Machine-learning estimates, not calculations

ML-predicted HSE06 predicts that a vacant aluminum site beside silver substituting for aluminum in θ-Al2O3 (space group C2/m) has a defect-pair binding energy for Ag_Al(0) + v_Al(0) → Ag_Al–v_Al(0) of 1.06 eV. estimated HSE06 predicts that N occupying one O site directly beside substitutional Ba on the La site in hexagonal La2O3 (remark: shallow levels aren't counted) has a (+4/+3) level measured from the valence band maximum of 1.27 eV. ML-HSE06 gives Nb on In's site next to P on In's site in ZB InP a complex binding energy with E_F at mid-gap of -0.03 eV. estimated HSE06 predicts that the K_Hf-Sb_Hf pair in HfZrO4 (space group Pc) (an ordered alloy) has an association energy for K_Hf(+1) + Sb_Hf(+1) → K_Hf–Sb_Hf(+2) of 0.26 eV. ML-HSE06 gives F_O bound to a nearest-neighbour O vacancy in the +1 charge state in tetragonal SrTiO3 a migration barrier of 1.72 eV. estimated HSE06 gives P replacing a C atom paired with S replacing a C atom in 3C-SiC (remark: shallow levels aren't counted) a (+2/+1) level measured from the valence band maximum of 2.02 eV. ML-predicted HSE06 gives the first-neighbour pair formed by a single Re atom replacing Si and an interstitial K atom in α-quartz SiO2 (remark: shallow levels aren't counted) an energy of the -1/-2 transition above the valence band top of 7.42 eV. surrogate HSE06 gives the Ti-on-Si substitution immediately neighbouring one Cr atom in an interstitial position in β-Si3N4 (remark: shallow levels aren't counted) a CBM-referenced depth of ε(+2/+1) of 4.48 eV.